1. P6<sub>3</sub>/mmc Zr (0001)/Pnma LaInO<sub>3</sub> (100) Schottky contact: ML-r²SCAN+rVV10 with HSE06 band edges (remark: this method failed a lab check) n-type SBH 0.44 eV
2. Pmmn Ag<sub>3</sub>Sn (001)/Fm-3m MgS (100) Schottky contact: ML-r²SCAN+rVV10 with HSE06 band edges (remark: this method failed a lab check) n-type SBH 1.69 eV
3. Pa-3 CoS<sub>2</sub> (100)/P4/nmm BaHfN<sub>2</sub> (001) Schottky contact: ML-r²SCAN+rVV10 with HSE06 band edges (remark: this method failed a lab check) n-type SBH 1.93 eV
4. I4<sub>1</sub>/amd Mo<sub>2</sub>N (001)/Fd-3m C (100) Schottky contact: ML-r²SCAN+rVV10 with HSE06 band edges (remark: this method failed a lab check) n-type SBH 4.34 eV
5. Fm-3m Pd (100)/F-43m TiPtGe (100) Schottky contact: ML-r²SCAN+rVV10 with HSE06 band edges (remark: this method failed a lab check) n-type SBH 1.10 eV
6. Fm-3m CoSi2(110) on Fm-3m SrO(100), fit 2: ML-r²SCAN+rVV10 with HSE06 band edges (remark: this method failed a lab check) n-type SBH 2.56 eV
7. Fm-3m Al(111) on Pmn21 Cu3PSe4(010): ML-r²SCAN+rVV10 with HSE06 band edges (remark: this method failed a lab check) n-type SBH 0.50 eV
8. P63/mmc Cr2AlC(0001) on I4/mmm KAgO(110): ML-r²SCAN+rVV10 with HSE06 band edges (remark: this method failed a lab check) n-type SBH 0.71 eV
9. Fd-3m ZrW<sub>2</sub> (110)/Pm-3m SrTiO<sub>3</sub> (110) Schottky contact: ML-r²SCAN+rVV10 with HSE06 band edges (remark: this method failed a lab check) n-type SBH 0.12 eV
10. R-3m Bi<sub>3</sub>Se<sub>4</sub> (0001)/Pm-3m RbAu (110) Schottky contact: ML-r²SCAN+rVV10 with HSE06 band edges (remark: this method failed a lab check) n-type SBH 0.43 eV
11. Pm-3m LaZn (100)/R3c LiNbO<sub>3</sub> (11-20) Schottky contact: ML-r²SCAN+rVV10 with HSE06 band edges (remark: this method failed a lab check) n-type SBH 0.44 eV
12. P6<sub>3</sub>/mmc AuSn (0001)/Fm-3m Xe (111) Schottky contact: ML-r²SCAN+rVV10 with HSE06 band edges (remark: this method failed a lab check) n-type SBH 3.25 eV